Machine-learning estimates, not calculations

F-43m CdS(110) on P63/mmc AgCoO2(10-10) by estimated r²SCAN+rVV10 -> work of separation 0.8 J m⁻²
fluorite-type PtIn<sub>2</sub>(111)/cubic HfB<sub>12</sub>(111) junction by estimated r²SCAN+rVV10 -> work of separation 2.06 J m⁻²
cubic TmMg(110)/tetragonal CuMnAs(100) junction by estimated r²SCAN+rVV10 -> work of separation 2.46 J m⁻²
I4/mmm Ca4P2O(001) on C2/c GdNbO4(110) by estimated r²SCAN+rVV10 -> work of separation 1.28 J m⁻²
trigonal Ta<sub>2</sub>C(0001)/C40 NbGe<sub>2</sub>(0001) junction by estimated r²SCAN+rVV10 -> work of separation 4.67 J m⁻²
tetragonal MnGa(001)/PuBr3-type DyCl<sub>3</sub>(001) junction by estimated r²SCAN+rVV10 (remark: this method failed a lab check: work of separation) -> work of separation 0.78 J m⁻²
I41md NbP(101) on I4/mmm NbPd3(101) by estimated r²SCAN+rVV10 -> work of separation 4.25 J m⁻²
CuZn(110) on a TiAl-terminated Ti<sub>3</sub>AlC(001) substrate by estimated r²SCAN+rVV10 (remark: this method has passed no lab check, and failed one on pairs that react) -> work of separation 2.72 J m⁻²
α-W(110)/tetragonal AlGaAs<sub>2</sub>(112) [zincblende (110)] junction by estimated r²SCAN+rVV10 (remark: this method failed a lab check: work of separation) -> work of separation 2.85 J m⁻²
P42/mnm NiF2(100) on Cmmm CdUO4(010) by estimated r²SCAN+rVV10 -> work of separation 0.83 J m⁻²
tetragonal AgAlSe<sub>2</sub>(101)/cubic CuI(100) junction by estimated r²SCAN+rVV10 -> work of separation 0.41 J m⁻²
I4/mmm Mn3Ga(001) on Pnma SrH2(001) by estimated r²SCAN+rVV10 (remark: this method failed a lab check: work of separation) -> work of separation 1.24 J m⁻²
Fd-3m LaNi2(110) on R-3m KPrO2(10-14) by estimated r²SCAN+rVV10 (remark: this method failed a lab check: work of separation) -> work of separation 0.88 J m⁻²
α-Ga(111)/cubic RuAl(110) junction by estimated r²SCAN+rVV10 -> work of separation 3.54 J m⁻²
hexagonal Co(10-11)/tetragonal Sr<sub>4</sub>P<sub>2</sub>O(101) junction by estimated r²SCAN+rVV10 (remark: this method failed a lab check: work of separation) -> work of separation 1.84 J m⁻²
bcc K(111)/hexagonal C(0001) junction by estimated r²SCAN+rVV10 -> work of separation 0.4 J m⁻²
Pm-3m CoGa(110) on I-42m Cu2CdSiTe4(001) by estimated r²SCAN+rVV10 (remark: this method failed a lab check: work of separation) -> work of separation 0.98 J m⁻²
monoclinic Ni<sub>3</sub>Sn<sub>4</sub>(001)/cubic VN(100) junction by estimated r²SCAN+rVV10 -> work of separation 1.6 J m⁻²
rock-salt HgPo(110)/zircon-type HfSiO<sub>4</sub>(100) junction by estimated r²SCAN+rVV10 (remark: this method failed a lab check: work of separation) -> work of separation 0.6 J m⁻²
orthorhombic PbCl<sub>2</sub>(100)/tetragonal GeO<sub>2</sub>(100) junction by estimated r²SCAN+rVV10 -> work of separation 0.48 J m⁻²
hexagonal Sm(0001)/cubic Mg<sub>2</sub>Ge(110) junction by estimated r²SCAN+rVV10 (remark: this method failed a lab check: work of separation) -> work of separation 1.73 J m⁻²
CaCu5-type ThIr<sub>5</sub>(10-10)/cubic Nb<sub>3</sub>Pt(110) junction by estimated r²SCAN+rVV10 -> work of separation 5.36 J m⁻²
fcc Co(111)/rhombohedral Sb<sub>2</sub>Te<sub>2</sub>Se(0001) junction by estimated r²SCAN+rVV10 (remark: this method failed a lab check: work of separation) -> work of separation 1.14 J m⁻²
rock-salt TbAs(100)/monoclinic HfSe<sub>3</sub>(001) junction by estimated r²SCAN+rVV10 (remark: this method failed a lab check: work of separation) -> work of separation 0.58 J m⁻²